Output of a DFT surrogate for real and hypothetical materials:

Ba4GeO6 (R-3c) | ML-r²SCAN | r2SCAN electronic dielectric constant: 4.0
MnTcO4 (P2/c) | ML-HSE06, on the structure from r2SCAN+U+rVV10 | high-frequency dielectric constant: 9
Ge3In2WO9 (C2/m, #12) | ML-r2SCAN+U and PBEsol+U | high-frequency dielectric constant: 4.9
Ti3GeO8 (P2/m, #10) | ML-r²SCAN | r2SCAN electronic dielectric constant: 6.2
AgMg2InTe4 (I-42m, #121) | ML-r2SCAN and r2SCAN+rVV10 | high-frequency dielectric constant: 6.7
BeMgAl4O8 (Imm2, #44) | ML-r²SCAN | high-frequency dielectric constant: 3.0
Nb2Tl6VO12 (P21/m) | ML-HSE | high-frequency dielectric constant: 5.3
BaSb2S2O4F12 (P-1, #2) | ML-r2SCAN+U+rVV10 and HSE06 | high-frequency dielectric constant: 2.2
TlFePuO6 (P-31c, #163) | ML-HSE | high-frequency dielectric constant: 6.0
GeBO3 (R-3c, #167) | ML-HSE | high-frequency dielectric constant: 3.6
Ta3TiSbO11 (C2/c) | ML-r²SCAN | high-frequency dielectric constant: 5.6
CoSe (F-43m) | ML-r2SCAN and r2SCAN+rVV10 | high-frequency dielectric constant: 9
AgMgAmF6 (C2/c, #15) | ML-HSE | high-frequency dielectric constant: 2.3
BaPbS2 (P-1) | ML-HSEsol | high-frequency dielectric constant: 6.4
CsRbSn2I6 (Pmn2_1, #31) | ML-r2SCAN and r2SCAN+rVV10 | high-frequency dielectric constant: 6.7
Y3MgAlS7 (P6_3, #173) | ML-r²SCAN | high-frequency dielectric constant: 6.0